## fcc Pt, dilute limit of Ba doping
ML-r²SCAN results
heat of solution from its element: 1.43 eV

## W (space group Im-3m), dilute limit of Ru doping
ML-r²SCAN results
heat of solution from its element: 0.86 eV